Neural-network predictions for real and hypothetical materials (not first-principles results).

[ML-r2SCAN+rVV10] C2/m AlNbO4(110) on I-42d CuInSe2(110) (remark: this method failed a lab check): interfacial work of separation = 0.59 J/m^2
[ML-r2SCAN+rVV10] tetragonal SnO(001)/SiO2(110) [I-42d] (remark: this method failed a lab check): interfacial work of separation = 1.04 J/m^2
[ML-r2SCAN+rVV10] cubic NaBr(110)/tetragonal Cu2ZnGeSe4(001) (remark: this method failed a lab check): interfacial work of separation = 0.38 J/m^2
[ML-r2SCAN+rVV10] rhombohedral CdCl2(0001)/t-ZrO2(001) (remark: this method failed a lab check): interfacial work of separation = 0.25 J/m^2
[ML-r2SCAN+rVV10] P21/c Pd7Se2(10-1) on Pm-3m Sr3BiN(100) (remark: this method failed a lab check): interfacial work of separation = 2.02 J/m^2
[ML-r2SCAN+rVV10] Imm2 Cu2SnTe3(010) on P4/nmm CuMnAs(001) (remark: this method failed a lab check): interfacial work of separation = 1.67 J/m^2
[ML-r2SCAN+rVV10] tetragonal LaCuOS(102)/cubic BP(110) (remark: this method failed a lab check): interfacial work of separation = 0.99 J/m^2
[ML-r2SCAN+rVV10] B1 LiF(100)/antifluorite Rh2P(111) (remark: this method failed a lab check): interfacial work of separation = 0.50 J/m^2